Estimates only: a machine-learned model predicted what each named method would give, and no value below is a calculation or measurement. Some random noise has been added.

The estimated HSE06 number for the binding energy of the complex (positive = bound) for neutral pair from neutral constituents of a defect pair of Pt in an interstitial position and a substitutional vanadium dopant in germanium is 1.3 eV.
Evaluating the binding energy (positive if they attract) (between neutral defects) for a nearest-neighbor N_Si–Pd_i pair in zinc blende SiGe (F-43m, No. 216, modeled as an ordered alloy) with estimated HSE06 gives 0.71 eV.
At the estimated HSE06 level, the association energy for neutral pair from neutral constituents (energy released on pairing) for Be on Ge's site next to interstitial Na in diamond-cubic Ge (Fd-3m) is 1.5 eV.
The short answer is that the estimated HSE06 neutral-interstitial binding energy for vanadium at an interstitial site added to a cluster of one C substituted next to a vacancy in diamond cubic Si is 4.0 eV.
In this work, the pair binding energy (isolated defects minus complex) for neutral pair from neutral constituents for the Ag(Ge)–N(i) pair in Ge (germanium) at the estimated HSE06 level is 1.1 eV.
Our estimated HSE06 estimate of the binding energy (positive if they attract) (between neutral defects) for S on Ge's site next to interstitial H in diamond-cubic Ge (Fd-3m) is 1.8 eV.
Note that the estimated HSE06 binding energy E_b (energy released on pairing) for neutral pair from neutral constituents for N on Si's site next to interstitial Pt in zinc-blende SiGe (F-43m, an ordered alloy) is 1.2 eV.
For a complex of one vacancy and two S on adjoining lattice sites in diamond cubic Si (Fd$\bar{3}$m) (remark: all defects neutral), the total vacancy-dopant binding energy expected from estimated HSE06 is 5.4 eV.
